Properties predicted by machine learning for real and hypothetical materials (not first-principles results).

| compound | symmetry | method | Young's modulus of elasticity [GPa] |
|---|---|---|---|
| MgGa2Se4 | P-42m | ML-r2SCAN+rVV10 | 57 |
| TbAl3Te4W | I4mm | ML-r2SCAN+rVV10 | 80 |
| Mg2Rh4GaAl | P4/mmm | ML-r²SCAN | 241 |
| Cr4 Fe1 Mn17 Ru12 | P6₃/mmc | ML-r²SCAN | 230 |
| Ti2GaAg3 | Amm2 | ML-r²SCAN | 109 |
| Br1 H2 Nd1 O2 | P2₁/m | ML-r2SCAN+rVV10 | 61 |
| Mo1 Sc1 Zn1 | P3m1 | ML-PBEsol | 134 |
| Cu3 Ga2 Mg2 | C2/m | ML-r²SCAN | 99 |
| Ca7 Ga24 O48 Rh1 | Cmmm | ML-r²SCAN | 176 |
| Ge1 Hf2 N4 | P3̄m1 | ML-r²SCAN | 195 |
| Au2 Hf1 In7 Mg1 Y2 Zr2 | R3m | ML-r²SCAN | 109 |
| Bi3 Y1 | Pmm2 | ML-r2SCAN+rVV10 | 61 |